Estimates from a network trained on simulations for possibly hypothetical materials (not simulated directly).

- Sr0.5Ca0.5TiO3/KTa0.5Nb0.5O3, strained to YInO3 (001): an ML model of a dielectric-dependent hybrid+SOC (remark: this method failed a lab check) valence band lineup (Sr0.5Ca0.5TiO3 measured from KTa0.5Nb0.5O3) 0.2 eV
- Hf3Cu/a-SiO2 stack: ML-r2SCAN (remark: a learned potential made the glass; this method failed a lab check) metal gate effective work function 3.8 eV
- double perovskite strontium yttrium tantalate, N_O: ML-r2SCAN with HSE06 band edges (remark: further charges may be stable) (−/0) thermodynamic transition level above the valence band edge 2.2 eV
- β-(Al0.25Lu0.75)2O3/β-Al2O3, strained to β-Al0.25In0.5Ga1.25O3 (010): an ML model of a dielectric-dependent hybrid+SOC (remark: this method failed a lab check) valence band lineup (β-Al0.5Lu1.5O3 measured from β-Al2O3) 0.7 eV
- monoclinic La11CaBa2B8S6 [No. 12]: ML-r2SCAN+rVV10 K0 53 GPa
- CsF (100) (Fm-3m) on top of MoS2 (0001) (P63/mmc): ML-r2SCAN+rVV10 (remark: this method failed a lab check) work of interfacial separation 0.2 J/m^2
- Ag2BaGeS4 (110) (I-42m)/SrCuAs (10-10) (P63/mmc) heterointerface: ML-r2SCAN+rVV10 with HSE06 band edges valence band lineup (Ag2BaGeS4 measured from SrCuAs) -1.3 eV
- orthorhombic AuRbSe [No. 63], H_i: ML-r2SCAN+rVV10 with HSE06 band edges (remark: further charges may be stable) (−/0) thermodynamic transition level above the valence band edge 1.4 eV
- cubic AlMoNi2 [No. 225], (211) face: ML-r2SCAN work function 4.5 eV
- tetragonal La13P12Br3 [No. 87], Al_P: ML-HSE06 (remark: further charges may be stable) (−/0) thermodynamic transition level above the valence band edge 0.6 eV
- amorphous Mg49N42Si9 oxide: ML-r2SCAN (remark: a learned potential made the glass) static dielectric constant 8
- cubic Al2Ni5U [No. 221]: ML-r2SCAN estimated energy band gap 0.0 eV
- hexagonal Pt7Sn4Sm23 [No. 186], (11-20) face: ML-r2SCAN surface energy 1.1 J/m^2
- Cd2In8Bi [P4/mmm]: ML-r2SCAN formation enthalpy 0.0 eV atom⁻¹
- NaCl (100) (Fm-3m) contacted by TiB2 (0001) (P6/mmm), lattice match 2: ML-r2SCAN+rVV10 with HSE06 band edges (remark: this method failed a lab check) Schottky barrier height for electrons 1.7 eV
- Ir2B3 [P63/mmc], Ir and B on each other's sites, charge: 0: ML-r2SCAN antisite pair formation energy (nearby sites) 3.1 eV